# Properties predicted by machine learning for possibly hypothetical materials (not simulated directly)

ML-r2SCAN+rVV10 shifted to the HSE06 gap gives GaSiPTe [P3m1] a Δn(λ → ∞) of 0.198. ML-r2SCAN+rVV10 shifted to the HSE06 gap predicts that ZrCr2GeS6 [Fdd2] has a Δn(λ → ∞) of 0.174. ML-r²SCAN gives CaY2N2F2 [I4/mmm] a Debye characteristic temperature of 527 K. ML-HSE06 with spin–orbit coupling predicts that AlP/Al0.375Ga0.625As0.5625P0.4375 (substrate: Si0.25Ge0.75(110)) has an estimated energy gap of AlP of 2.06 eV.